Surrogate-model predictions

With ML-HSE, we obtain for the (S_O–Sc_In) defect complex in bixbyite In2O3 (remark: shallow levels aren't counted) a (4+/2+) thermodynamic transition level above the valence band edge of 0.9 eV. With ML-predicted HSE, we obtain for the (C_Al–Ca_Al) defect complex in wurtzite AlN (remark: shallow levels aren't counted) a (2+/+) thermodynamic transition level above the valence band edge of 0.24 eV. Calculations on the (Ba_Sn–In_Sn) defect complex in tetragonal SnO with estimated HSE (remark: shallow levels aren't counted) yield a (0/-) thermodynamic transition level above the valence band edge of 0.12 eV. With ML-predicted HSE, we obtain for the (Li_Ga–Nb_Ga) defect complex in β-Ga2O3 (#12) (remark: shallow levels aren't counted) a (2+/+) thermodynamic transition level above the valence band edge of 0.6 eV. With ML-HSE, we obtain for the (Ga_Hf–Sb_Zr) defect complex in ordered Hf0.5Zr0.5O2 (#7) (chemically ordered alloy) (remark: shallow levels aren't counted) a (0/2-) thermodynamic transition level above the valence band edge of 4.05 eV. With ML-predicted HSE, we obtain for the (Sc_Hf–Co_i) defect complex in m-HfO2 (remark: shallow levels aren't counted) a (2+/+) thermodynamic transition level above the valence band edge of 1.65 eV. With ML-estimated HSE, we obtain for the (N_O–Cr_i) defect complex in hexagonal La2O3 (#164) (remark: shallow levels aren't counted) a (3+/2+) thermodynamic transition level above the valence band edge of 1.94 eV. With ML-estimated HSE, we obtain for the (Ti_W–Cl_i) defect complex in 2H-WSe2 (#194) (remark: shallow levels aren't counted) a (0/-) thermodynamic transition level above the valence band edge of 0.31 eV.